Estimates, from a fitted model

Zn2O is associated with an ML-estimated elastic constant C44 of 12.8 GPa.
DyV0.9P0.1O4 is associated with an ML-estimated elastic constant C44 of 43.3 GPa.